Within ML-GW (G₀W₀@r²SCAN), TbH2Br (space group R-3m) (remark: 4f levels left out) is found to have a predicted band gap of 3.14 eV.
Within ML-HSE06 hybrid DFT, Sb2SBr4 (space group P1) is found to have a predicted band gap of 2.99 eV.